## K₈Lu₇FeGe₁₆O₄₈ (C2/c, #15)
ML-r²SCAN + spin-orbit coupling results
spin-splitting coefficient α for conduction electrons: 0.0000 eV Å

## CuNd₂NpO₈ (P2/m, #10)
ML-r²SCAN + spin-orbit coupling results
spin-splitting coefficient α for conduction electrons: 0.0000 eV Å

## Ga3S3Br3 (P21/c)
ML-r²SCAN + spin-orbit coupling results
spin-splitting coefficient α for conduction electrons: 0.0000 eV Å

## BaSiTe₃ (I422, #97)
ML-r²SCAN + spin-orbit coupling results
spin-splitting coefficient α for conduction electrons: 0.1129 eV Å

## C₈H₁₀Cu₂I₃NO₂ (P1̄, #2)
ML-r²SCAN + spin-orbit coupling results
spin-splitting coefficient α for conduction electrons: 0.0000 eV Å

## AuAlS₂ (P1, #1)
ML-r²SCAN + spin-orbit coupling results
spin-splitting coefficient α for conduction electrons: 0.2879 eV Å

## CdGa₂SeTe₃ (P1, #1)
ML-r²SCAN + spin-orbit coupling results
spin-splitting coefficient α for conduction electrons: 0.3009 eV Å

## CaBaSbCl (R3̄m, #166)
ML-r²SCAN + spin-orbit coupling results
spin-splitting coefficient α for conduction electrons: 0.0000 eV Å